Machine-learning estimates, not calculations

formula	space group	system	theory	result
monoclinic hafnia	-	C_i–Ni_i center	surrogate hybrid DFT (HSE06)	binding energy (positive if they attract) (C_i(-2) + Ni_i(0) → C_i–Ni_i(-2)) 1.16 eV
wurtzite GaN	P63mc	Ca on Ga's site next to Ni on Ga's site	ML-estimated hybrid DFT (HSE06)	binding energy (positive if they attract) (Ca_Ga(0) + Ni_Ga(0) → Ca_Ga–Ni_Ga(0)) 0.66 eV
CuAu-I ordered As2GaIn	P-4m2	O_As–F_i center, atomically ordered alloy	estimated hybrid DFT (HSE06)	binding energy (positive if they attract) (Fermi level at mid-gap) 1.13 eV
m-zirconium dioxide	-	C_O–P_Zr center	estimated hybrid DFT (HSE06)	binding energy (positive if they attract) (between neutral defects) 3.52 eV